At the ML-r2SCAN meta-GGA level, orthorhombic La12HfInFe7 [Amm2] shows an Im ε_inter at ħω = 1.5 eV of 31.1.
According to ML-r²SCAN+rVV10, orthorhombic Y4As3S [Cmmm] has an Im ε_inter at ħω = 1.5 eV of 0.97.
At the ML-r2SCAN meta-GGA level, tetragonal VAlSbO [P4/nmm] shows an Im ε_inter at ħω = 1.5 eV of 15.0.
At the ML-r2SCAN meta-GGA level, TbZr2Pd3 [P4/mmm] shows an Im ε_inter at ħω = 1.5 eV of 14.1.
According to ML-r2SCAN meta-GGA, trigonal Sc3TiHf2S2 [P3m1] has an Im ε_inter at ħω = 1.5 eV of 21.4.
At the ML-r²SCAN+rVV10 level, orthorhombic SnRhSeS [Pbam] shows an Im ε_inter at ħω = 1.5 eV of 11.4.
According to ML-r2SCAN meta-GGA, orthorhombic BaCoSi3 [Cmcm] has an Im ε_inter at ħω = 1.5 eV of 22.7.
According to ML-r2SCAN meta-GGA, monoclinic ScMoSi4 [C2/m] has an Im ε_inter at ħω = 1.5 eV of 18.3.
At the ML-r²SCAN+rVV10 level, orthorhombic NSb2 [Pnnm] shows an Im ε_inter at ħω = 1.5 eV of 11.7.
According to ML-r2SCAN meta-GGA, tetragonal La2Ir4AlSb3 [P-4m2] has an Im ε_inter at ħω = 1.5 eV of 16.7.
According to ML-r2SCAN meta-GGA, cubic Au2PtCd [F-43m] has an Im ε_inter at ħω = 1.5 eV of 8.5.
At the ML-r2SCAN meta-GGA level, tetragonal TaNb2NiPd16 [I4mm] shows an Im ε_inter at ħω = 1.5 eV of 46.2.
At the ML-r2SCAN meta-GGA level, tetragonal CaIn4Cu9Ag6Pd2 [P4/mmm] shows an Im ε_inter at ħω = 1.5 eV of 12.1.
At the ML-r2SCAN meta-GGA level, cubic VFeRhAs [F-43m] shows an Im ε_inter at ħω = 1.5 eV of 29.1.
According to ML-r2SCAN meta-GGA, orthorhombic MgZn11In2IrPt2 [Pmmm] has an Im ε_inter at ħω = 1.5 eV of 24.0.
At the ML-r2SCAN meta-GGA level, VCrPd [P3m1] shows an Im ε_inter at ħω = 1.5 eV of 33.8.